Learned estimates of DFT results for possibly hypothetical materials (not calculations).

* strontium scandium telluride SrSc2Te4 (#62): ML-DFT (r2SCAN) mean linear CTE at 300 K 13.4 10⁻⁶/K
* interface between Fe3Y and a-HfO2: ML-DFT (r2SCAN) (remark: a learned potential made the glass; this method failed a lab check) effective metal work function 3.45 eV